Estimates, from a fitted model

Columns: ML-estimated band gap [eV]; ML-estimated highest zone-center phonon frequency [cm⁻¹]; ML-estimated high-frequency relative permittivity
CaAl2Te4 (Cccm): 2.2 355 7.1
KSnBi3Se6: 0.61 186 13
BaAsF7: 7.1 702 2.0
Ga2SeSb: 1.0 272 10
BaCu2Se1.9O0.1: 1.7 249 8
Tl3CuTe12As2: 0.49 212 19
bismuth diselenide: 0.72 252 16
BaNb3HO9: 3.4 1589 4.7
GaSe0.05Te0.95: 1.6 281 9
BaCu2Ge0.32Sn0.68Se4: 1.6 272 7.3
Sr2PtAg2(SO)2: 1.6 534 6.4
Fe3Co4CuO11: 1.2 668 7.0
BaZr0.83Fe0.17O3: 2.9 710 4.5
ZrTi1.7Ni0.3N4: 1.2 765 11
CeCu3S4: 1.2 347 10
KCa2Ta3O10 (P21/m): 3.9 921 3.8
Ga1.77Zn1.1Fe0.03Ge0.1O4: 4.3 728 3.5
Sn2SbS1.9Se0.1I3 (Cmcm): 1.6 283 9
KTlCoTe3: 0.53 227 10
BaYCo2O4.25Se0.75: 1.5 634 5.0
TbCuSCl2: 2.6 326 4.7
Ta6Ga2CuO19: 2.8 919 4.8
Sr4La5As4Cl2O4 (I4/mmm): 1.7 449 6.3
LaOBiTe2: 0.48 362 18
Pb0.15Ba0.85AlBO3F2: 5.8 1279 2.7
K7GdCu6Mn3S14: 1.3 399 5.7
Sr6BiB3S12 (P21/c): 2.4 849 5.1
CsRhO2: 1.7 713 4.3
Cr3Ni2P3O14: 3.2 1150 3.5
Ag3Bi6S10Cl: 0.9 284 13
MnO0.97Se0.03: 3.7 347 4.9
Lu0.36Tb0.64TaO4: 4.8 832 4.4